# Surrogate-model predictions for known or invented materials

- AlV₂GaO₈ (Pmn2₁, #31): ML-DFT (r2SCAN) electronic permittivity by r2SCAN 4.13
- Mg5Be3Si8W2N20 (P-1): ML-DFT (r2SCAN) electronic permittivity by r2SCAN 4.81
- Sr₂MgGe₂O₇ melilite: ML-DFT (r2SCAN) electronic permittivity 2.90
- LuFeO₃ (Pmc2₁, #26): ML-hybrid DFT (HSE06) electronic permittivity 4.94
- K15NaSe2S4O10 (P-1): ML-hybrid DFT (HSE06) electronic permittivity 2.62
- Ta₂Ir₂ScSb (I4̄2d, #122): ML-hybrid DFT (HSE06) electronic permittivity 15.9
- PbAs₂O₆ (P3̄1m, #162): ML-HSE06, on the structure from r2SCAN electronic permittivity in HSE06 3.91
- La(N₂H₄)₂(InH₄)₂ (C2/m, #12): ML-hybrid DFT (HSE06) electronic permittivity 3.35
- Zn(H₂SO₃)₂·H₂O (P1̄, #2): ML-r2SCAN and r2SCAN+rVV10 electronic permittivity 2.60
- Au₂Si₂O₇ (Fd3̄m, #227): ML-hybrid DFT (HSE06) electronic permittivity 5.35
- LiCaSb (P4/nmm): ML-DFT (r2SCAN) electronic permittivity 8.9
- Sc(N₃)F₂ (P2₁/m, #11): ML-r2SCANh electronic permittivity 2.40